Approximate values: calculated results with some random noise added.

The approximate r²SCAN (VASP, relaxed) prediction for the shift of the electron barrier of Se substituting for Si in plane 1 (site 1, 4 Si neighbors) at the a-Ni$_{0.50}$Si$_{0.50}$/Si interface, sample 3 is about -0.69 eV.
For a system consisting of substitutional N on Ge or Si sites at the Si$_{0.75}$Ge$_{0.25}$/Si(110) interface (sheet concentration of 1.19×10¹⁴ atoms/cm²) (remark: another sort of site lies lower; the alloy is an ordered stand-in), the approximate HSE segregation energy (from the interior of Si0.75Ge0.25) is about 0.1 eV.
System: a complex of fluorine incorporated on the oxygen sublattice and magnesium incorporated on the gallium sublattice in β-Ga$_{2}$O$_{3}$; functional: approximate r²SCAN; lowest energy found relative to the nearest pair (charge 0, 4.4 Å apart): about 0.43 eV.
Result for a complex of aluminum incorporated on the yttrium sublattice and a native oxygen interstitial in cubic O$_{3}$Y$_{2}$, approximate PBE0 level, transition level above valence band (0/-2): about 3.11 eV.
With exchange and correlation described by approximate r²SCAN, the transition level above valence band (0/-1) for a complex of niobium incorporated on the hafnium sublattice and an interstitial hydrogen atom in monoclinic HfO$_{2}$ (P2$_{1}$/c, No. 14) is about 3.69 eV.
For reference, the approximate HSE shift of the band offsets (Ge less Si0.25Ge0.75) for substitutional Pb on Ge or Si sites at the Ge/Si$_{0.25}$Ge$_{0.75}$(001) interface (sheet concentration of 1.59×10¹⁴ atoms/cm²) (remark: the alloy is an ordered stand-in) is 0.0 eV.
If you need the binding energy (positive if they attract) (Al_B(-2) + N_B(0) → Al_B–N_B(-2)) for a complex of aluminum incorporated on the boron sublattice and a nitrogen antisite on the boron site in hexagonal BN (remark: some electrons of Al_B–N_B(-2) may be the host's own; the host may rearrange around Al_B–N_B(-2); some electrons of Al_B(-2) may be the host's own), approximate r²SCAN gives about 1.0 eV.
